{"compound": "CuGaBrI3", "space_group": "P1", "method": "ML-r2SCAN+rVV10", "vibrational free energy F_vib at T = 100 K [meV per atom]": 8.8}
{"compound": "Ti2Te3Se", "space_group": "P-3m1, No. 164", "method": "ML-r2SCAN+rVV10", "atomisation energy per atom including spin-orbit effects [eV/atom]": 4.13}
{"compound": "In-Ir-Pt-Au compound In8Ir3PtAu2", "space_group": "P-3, No. 147", "method": "ML-r²SCAN", "dip reflectance [%]": 47.8}
{"compound": "Na-Li-Ni-Sn compound NaLi5Ni6Sn3", "space_group": "P-3m1, No. 164", "method": "ML-r²SCAN", "hydrostatic bulk modulus [GPa]": 64}